These calculated values have been blurred a little, so none is exact

Calculations on the Ba_Hf-V_O complex in monoclinic HfO2 in P21/c with approximate HSE06 yield a thermodynamic charge transition level (-1/-2) from the valence band of 4.83 eV.

With approximate HSE06, we obtain for a complex of germanium at an aluminum site and magnesium replacing an aluminum atom in α-Al2O3 in R-3c (remark: some electrons of Ge_Al–Mg_Al(-3) may be the host's own) a transition level above valence band (-2/-3) of 7.8 eV.